At the ML-r2SCAN meta-GGA level, a-Zr-Y-La-Ta (15 at.% Y, 9 at.% La and 7 at.% Ta, balance Zr) (remark: a learned potential made the glass) shows a ΔE_f of 0.18 eV/atom.